Rough figures, taken from calculations and perturbed at random

When the nearest-neighbour configuration of F occupying one O site and interstitial N in baddeleyite-type HfO2 is calculated with approximate HSE06 (remark: F_O–N_i can rearrange into a lower defect; N_i can rearrange into a lower defect), the reaction energy gain for F_O(+1) + N_i(+1) → F_O–N_i(+2) is -0.48 eV. We ran approximate HSE06 on the C_S-Ta_Mo complex in bulk 2H-MoS2 and found that its distance of the -1/-2 level below the conduction band is 0.07 eV. When a nearest-neighbor pair of a missing oxygen atom and silicon substituting for gallium in β-Ga2O3 [C2/m] is calculated with approximate HSE06 (remark: Si_Ga–v_O(+3) has rearranged away from the named sites), the equilibrium binding energy at the host's own trapped hole's level is -0.6 eV. When Sr on Hf's site next to Y on Zr's site in HfZrO4 [Pc] (an ordered alloy) is calculated with approximate HSE06 (remark: the host may rearrange around Sr_Hf–Y_Zr(+1); the host may rearrange around Sr_Hf–Y_Zr(0)), the +1/0 level, VBM-referenced is 0.86 eV. We ran approximate HSE06 on a complex of substitutional C on the N site and Si occupying one B site at nearest-neighbour separation in zinc-blende BN and found that its binding energy with the Fermi level at the valence band's top is -0.19 eV. When As migration by the vacancy mechanism in SiC [P63mc] (4H, on Si's site, paired with a vacancy of Si, charge +1) is calculated with approximate r2SCAN (remark: The program warned of excitonic_instability at the lowest form or on the highest hop, so an electronic state may not be the lowest; At the highest saddle the closed shell isn't the lowest electronic state; If the spin changes on the way, to 2 unpaired electrons, the barrier in r2SCAN could be as low as 5.51 eV), the hopping barrier for long-range diffusion (at least along [1 2 0]) is 6.32 eV.